# Properties predicted by machine learning for known or invented materials (not calculations)

Compound  Symmetry  Theory  Electron effective mass [mₑ]
CaTiN2  Pbca  ML-r²SCAN  0.99
Cs2ThAt6  Fm-3m, #225  ML-r²SCAN  3.9
RaSmCuS3  Cmcm, #63  ML-r²SCAN  0.59
Pb4Lu2O7  Iba2, #45  ML-r²SCAN  0.67
CuBr7  Pmma, #51  ML-r2SCAN+rVV10  0.83
CsBa2ReN4  R-3m, #166  ML-r²SCAN  0.97
K8Cd3NiI8F8  I4/mmm  ML-r2SCAN+rVV10  6.2
LiSr3BiO6  C2/c, #15  ML-r2SCAN, without spin-orbit coupling, over all directions  0.56
In2BAs3O12  P6_3/m, #176  ML-r²SCAN  0.44
RbHfS4  P-1, #2  ML-r2SCAN+rVV10  1.21
Ca2NiWO6  P21/c  ML-r2SCAN+U  3.8
Cs2KYH6  P2_1, #4  ML-r²SCAN  0.87
ZnAl2Te3S  P1, #1  ML-r2SCAN+rVV10  0.34
Sr21Y7SiP22  I222  ML-r2SCAN+rVV10  2.54
Cs2UI2Br4  I4/mmm  ML-r2SCAN+U+rVV10  13.5
Sr2La2Cu2Ti2O11  P4/mmm, #123  ML-r²SCAN  1.06
K2Hg3Ge2S8  Aea2, #41  ML-r2SCAN+rVV10  0.36
Ca2Ta2O7  C2/m, #12  ML-r²SCAN  2.50
MgPtSi4O10  P4/ncc, #130  ML-r2SCAN+U  2.02
YVS3  P2, #3  ML-r²SCAN  3.2
K4Ti4OI12  Cm, #8  ML-r2SCAN+U+rVV10  11.9
C6H15BrN2O4  P21  ML-r2SCAN+rVV10  4.7
MgTi4O8  F-43m  ML-r2SCAN+U  2.43
Tl3TaO4  Imm2  ML-r²SCAN  0.64